Surrogate-model predictions (not simulated directly):

[ML-r2SCAN with HSE06 band edges] LiAl2PS2 in Cmc2_1, orthorhombic, Li-on-S antisite, Δμ at the growth limit of lowest defect ΔHf (remark: further charges may be stable): formation energy for EF in the middle of the band gap = 1.64 eV